{"formula": "Sc5Zn2Ag8Au5", "sg": "Pmm2, orthorhombic", "xc": "ML-r2SCAN meta-GGA", "ωp [eV]": 3.92}
{"formula": "SrMg3Zr6Ge4N16", "sg": "Fm-3m, cubic", "xc": "ML-r2SCAN meta-GGA", "estimated bandgap [eV]": 0.82}
{"formula": "monolayer WSSe (S side down) on Zn(10-10)", "xc": "ML-r²SCAN+rVV10 with HSE06 band edges", "remark": "this method failed a lab check", "n-SBH [eV]": 0.50}
{"formula": "(101) PrTiTa2 surface", "sg": "Pmmn, orthorhombic", "xc": "ML-BEEF-vdW, on RPBE's structures", "H adsorption energy (BEEF-vdW) [eV]": -0.86}
{"formula": "La3PaIr4", "sg": "C2/m, monoclinic", "xc": "ML-r²SCAN+rVV10", "bulk modulus [GPa]": 109}
{"formula": "Ta3SI7 bilayer", "xc": "ML-r²SCAN+rVV10", "remark": "this method failed a lab check", "work of adhesion [J m-2]": 0.262}
{"formula": "ZnMoN2", "sg": "P63/mmc", "case": "(11-20) surface", "xc": "ML-r2SCAN meta-GGA", "ionization potential [eV]": 4.15}
{"formula": "Hf in Au at 450 K", "xc": "ML-r2SCAN meta-GGA", "free energy of grain boundary segregation [eV]": -0.19}
{"formula": "a-Ba0.9La0.1O1.05/1L WS2 heterojunction", "xc": "ML-r²SCAN with hybrid band edges", "remark": "a learned potential made the glass; this method failed a lab check", "conduction-edge offset (barrier for electrons) [eV]": 2.55}
{"formula": "glassy (GeO2)0.889(Al2O3)0.111", "xc": "an ML model of a learned potential", "mass density [g/cc]": 3.13}
{"formula": "LiYMgTeO6", "sg": "P2_1, monoclinic", "xc": "ML-r2SCAN meta-GGA", "electronic dielectric constant": 3.50}
{"formula": "Pd2IrPt2", "sg": "P6_3/mmc, hexagonal", "xc": "ML-r2SCAN meta-GGA", "estimated bandgap [eV]": 0.00}